# Approximate values from a learned model for materials that may not exist (not calculations)

formula, symmetry, case, functional, remark, result
In₀.₁₈₇₅Al₀.₁₂₅Ga₀.₆₈₇₅As₀.₇₅P₀.₂₅–AlₓGa₁₋ₓAs (x = 0.625) heterointerface on a (001) GaAs substrate, -, -, ML-HSE06 with spin–orbit coupling, this method failed a lab check, ΔEv (first layer relative to the second layer) 0.22 eV
BaMgTe4, P4/nbm, (102) surface, ML-r²SCAN+rVV10, -, surface energy σ 0.46 J/m²
Ni₄B₃/4H-SiC(0001) Schottky junction, -, -, ML-r²SCAN, -, interfacial energy per unit area (γ_int) 1.68 J/m²
Hf₂Sc₂Al₆Ga₂CuPt, "Amm2, orthorhombic", -, ML-r²SCAN, -, unscreened plasma frequency 3.21 eV
"crystalline HfYN₂ on an a-Al₂O₃ substrate, with 4.5 interfacial O atoms per nm²", -, -, ML-r²SCAN, a learned potential made the glass; this method failed a lab check, metal gate effective work function 4.07 eV
C₃₄H₂₆, "P1̄, triclinic", Al dopant on a C site, ML-r²SCAN with HSE06 band edges, further charges may be stable, (0/-) thermodynamic transition level above the valence band edge 2.11 eV
Na4Tl3Fe8S15, Pm, "Fe migration by the interstitial mechanism, charge: 1, path: the easiest", ML-r²SCAN on a learned potential's paths, -, diffusion barrier 0.82 eV
TaSi₂(0001) contact to SrAl₄O₇(100), -, -, ML-r²SCAN+rVV10 with HSE06 band edges, this method failed a lab check, Schottky barrier to the conduction band 1.49 eV
YSc₃O₆, "Ia3̄, cubic", Mg dopant on an Y site, ML-DD-RSH-CAM, further charges may be stable, (+/0) thermodynamic transition level above the valence band edge 1.51 eV
SnO₂(110) on a ZnO(101̄0) substrate, -, -, ML-r²SCAN+rVV10 with HSE06 band edges, -, ΔEv (film relative to the substrate) -1.20 eV
BaMgTeSe, "I2₁2₁2₁, orthorhombic", -, ML-HSE06, -, high-frequency dielectric constant ε∞ 5.29
Al₀.₀₆₂₅Ga₀.₉₃₇₅As₀.₇₅P₀.₂₅–AlAs₁₋ₓPₓ (x = 0.25) heterointerface on a (110) Al₀.₅₆₂₅Ga₀.₄₃₇₅As substrate, -, -, ML-HSE06 with spin–orbit coupling, this method failed a lab check, ΔEv (first layer relative to the second layer) 0.55 eV